SrTl(110) [Pm-3m] grown on WSe2(0001) [P6_3/mmc] | ML-r2SCAN+rVV10 (remark: this method failed a lab check) | ideal work of separation (W_sep) 0.6 J m⁻²